- LaMgGaTe₃ (space group #11): ML-r2SCAN+rVV10 shifted to the HSE06 gap refractive index at 589 nm 3.88
- Au₄Ge₂H (space group #65): ML-r²SCAN reflectance (650 nm) 65.3 %